V(110) on NaTaO3(010) (orthorhombic perovskite structure) by ML-r2SCAN+rVV10 with HSE06 band edges → Schottky barrier height for electrons 0.1 eV